At the ML-DFT-r2SCAN level, orthorhombic Nb5Rh6B [Immm] shows a mean sound speed of 3.37 km/s.
According to ML-DFT-r2SCAN, triclinic BaCu2GeSeS3 [P1] has a mean sound speed of 2.22 km/s.
At the ML-r2SCAN+U level, FeCo3Bi6Sb6O28 [R-3m] shows a mean sound speed of 3.51 km/s.
At the ML-DFT-r2SCAN level, hexagonal Y3NiV2As3 [P-62m] shows a mean sound speed of 3.55 km/s.
At the ML-r2SCAN+U level, rhombohedral LiZnVO4 [R-3] shows a mean sound speed of 3.09 km/s.
At the ML-DFT-r2SCAN level, Sr3CaNb2O9 [P-3m1] shows a mean sound speed of 4.12 km/s.
According to ML-DFT-r2SCAN, grossite (CaAl4O7) has a mean sound speed of 4.79 km/s.
At the ML-DFT-r2SCAN level, orthorhombic Nb4Co5Pd [Fmmm] shows a mean sound speed of 3.19 km/s.